Calculated results with some random noise added

Within approximate DFT-HSE06, a P–Cd defect pair (P_N–Cd_Ga) in wurtzite GaN (remark: Cd_Ga–P_N(+5) can rearrange into a lower defect; Cd_Ga–P_N(+5) may not be converged; Cd_Ga–P_N(+4) can rearrange into a lower defect; Cd_Ga–P_N(+4) may not be converged; Cd_Ga–P_N can rearrange into a lower defect) is found to have a (5+/4+) CTL above the VBM of 0.59 eV. A C dopant on an O site (C_O) in corundum (Al₂O₃) was studied in approximate DFT-HSE06 (remark: C_O(+6) may not be converged; C_O(+4) may not be converged), where its (6+/4+) CTL above the VBM equals 0.83 eV. Within approximate DFT-HSE06, a Si–Mg defect pair (Si_C–Mg_Si) in 4H-SiC (remark: Mg_Si–Si_C(+4) may not be converged) is found to have a (4+/3+) CTL above the VBM of 1.09 eV. A vacancy–Y defect pair (v_Ca–Y_Ca) in cubic CaF₂ (Fm-3m) was studied in approximate DFT-HSE06 (remark: the host may rearrange around Y_Ca–v_Ca(-3); at or just beyond a band edge in HSE06), where its (−/3−) CTL above the VBM equals 9.79 eV. Within approximate DFT-HSE06, Au on Si's site next to S on Si's site in diamond cubic Si (Fd-3m) is found to have a (+/0) CTL above the VBM of 0.28 eV. Within approximate DFT-HSE06, a P–C defect pair (P_Si–C_Si) in beta-Si₃N₄ is found to have a (+/0) CTL above the VBM of 3.23 eV. Within approximate DFT-HSE06, a W dopant on a Hf site (W_Hf) in baddeleyite-type HfO₂ (remark: some electrons of W_Hf(-3) may be the host's own) is found to have a (−/3−) CTL above the VBM of 5.38 eV. Within approximate DFT-HSE06, a Zn–Zn defect pair (Zn_In–Zn_In) in bixbyite In₂O₃ (Ia-3) is found to have a (0/2−) CTL above the VBM of 1.7 eV. An O–vacancy defect pair (Oᵢ–v_Ge) in zinc-blende Si₀.₅Ge₀.₅ (F-43m) (compositionally ordered alloy) was studied in approximate DFT-HSE06 (remark: the host may rearrange around v_Ge–O_i(-1); v_Ge–O_i(-2) can rearrange into a lower defect; the host may rearrange around v_Ge–O_i(-2); v_Ge–O_i can rearrange into a lower defect), where its (−/2−) CTL above the VBM equals 1.27 eV. Within approximate DFT-HSE06, a Zr–Ca defect pair (Zr_Al–Ca_Al) in 2H-AlN (remark: at or just beyond a band edge in HSE06) is found to have a (−/2−) CTL above the VBM of 5.3 eV. Within approximate DFT-HSE06, a vacancy–Li defect pair (v_O–Li_Mg) in periclase (MgO) is found to have a (+/0) CTL above the VBM of 2.91 eV. Within approximate DFT-HSE06, Hf on Zr's site next to interstitial O in monoclinic ZrO2 (P21/c) is found to have a (2+/0) CTL above the VBM of 0.86 eV. A sulfur–molybdenum divacancy (v_S–v_Mo) in 2H-MoS₂ (P6₃/mmc) was studied in approximate DFT-HSE06 (remark: v_Mo–v_S(-3) may not be converged), where its (2−/3−) CTL above the VBM equals 1.31 eV. Li on Zn's site next to a vacancy of Zn in wurtzite ZnO (P63mc) was studied in approximate DFT-HSE06, where its (2−/3−) CTL above the VBM equals 2.03 eV. A H interstitial defect (Hᵢ) in cubic BN was studied in approximate DFT-HSE06, where its (0/−) CTL above the VBM equals 4.16 eV. Within approximate DFT-HSE06, a Li–Hf defect pair (Li_Ga–Hf_Ga) in monoclinic Ga₂O₃ is found to have a (0/−) CTL above the VBM of 1.68 eV. C on O's site next to Si on Hf's site in HfZrO4 (Pc) (an ordered alloy) was studied in approximate DFT-HSE06, where its (+/2−) CTL above the VBM equals 3.98 eV. A Si–N defect pair (Si_Y–N_O) in bixbyite Y₂O₃ was studied in approximate DFT-HSE06, where its (3+/2+) CTL above the VBM equals 1.91 eV. Al on Si's site next to P on Si's site in Si2N2O (Cmc21) was studied in approximate DFT-HSE06, where its (+/0) CTL above the VBM equals -0.08 eV. In on Ga's site next to a vacancy of Ga in zinc-blende GaAs (F-43m) was studied in approximate DFT-HSE06 (remark: In_Ga–v_Ga can rearrange into a lower defect), where its (2−/3−) CTL above the VBM equals 0.19 eV. Within approximate DFT-HSE06, C on Ge's site next to interstitial F in diamond-cubic Ge (Fd-3m) is found to have a (+/−) CTL above the VBM of 0 eV. Within approximate DFT-HSE06, a H–N defect pair (Hᵢ–N_P) in zinc-blende GaP is found to have a (+/0) CTL above the VBM of 1.62 eV. An Y–P defect pair (Y_Hf–P_Si) in hafnon (HfSiO₄) was studied in approximate DFT-HSE06 (remark: some electrons of P_Si–Y_Hf(-4) may be the host's own; P_Si–Y_Hf(-4) may not be converged), where its (2−/4−) CTL above the VBM equals 6.94 eV. A boron–arsenic divacancy (v_B–v_As) in zinc-blende BAs was studied in approximate DFT-HSE06 (remark: v_As–v_B(-1) can rearrange into a lower defect; v_As–v_B can rearrange into a lower defect), where its (0/−) CTL above the VBM equals 0.7 eV.